Q: What does ML-r2SCAN meta-GGA give for Sr3Zn6Si4TeO20 in C2/m?
A: The first-order pressure coefficient of the electronic gap is 33 meV/GPa.

Q: What does ML-r2SCAN meta-GGA give for C3Cu2Al4 in C2/m?
A: The universal anisotropy index A^U is 1.02.

Task: estimate the ML-HSE06 hybrid DFT result for GeHf2O6 in P-1.
Answer: electronic polarizability α_e 12.6 Å³ per formula unit

Q: What does ML-HSE06+D3 give for CsHf2NS2O4F6 in C2/c?
A: The average volume per atom is 17.2 A^3/atom.